Task: estimate the ML-DFT (r2SCAN) result for the (110) surface of CaAg2Sn2 (I4/mmm).
Answer: γ_surf 0.67 J/m2

Task: estimate the ML-r²SCAN+rVV10 result for the orthorhombic Cs2ZnTe2 (100) surface (Ibam).
Answer: γ_surf 0.22 J/m2

Task: estimate the ML-r²SCAN+rVV10 result for the hexagonal Mg4Nb3Sn2O12 (10-11) surface (P63/m).
Answer: γ_surf 1.13 J/m2

Q: What does ML-r²SCAN+rVV10 give for the orthorhombic Li3CdBiO (130) surface (Cmcm)?
A: The γ_surf is 0.54 J/m2.

Task: estimate the ML-r²SCAN+rVV10 result for the (10-2) surface of Cs4AsF3 (P21).
Answer: γ_surf 0.22 J/m2

Task: estimate the ML-DFT (r2SCAN) result for the tetragonal PbBiO2I (001) surface (I4mm).
Answer: γ_surf 0.25 J/m2

Q: What does ML-DFT (r2SCAN) give for the (110) surface of NiSiB2O6 (C2/c)?
A: The γ_surf is 0.93 J/m2.

Task: estimate the ML-DFT (r2SCAN) result for the (110) surface of Ra7Ba25O32 (Pm-3m).
Answer: γ_surf 0.53 J/m2

Q: What does ML-r²SCAN+rVV10 give for the (100) surface of Pr2BC (C2/m)?
A: The γ_surf is 0.68 J/m2.

Task: estimate the ML-DFT (r2SCAN) result for the trigonal K2SO3 (10-12) surface (P-3m1).
Answer: γ_surf 0.25 J/m2

Q: What does ML-DFT (r2SCAN) give for the tetragonal ScPd2Ge3 (103) surface (I4/mmm)?
A: The γ_surf is 1.01 J/m2.

Q: What does ML-DFT (r2SCAN) give for the orthorhombic SrAc2TeO6 (110) surface (Pnc2)?
A: The γ_surf is 0.62 J/m2.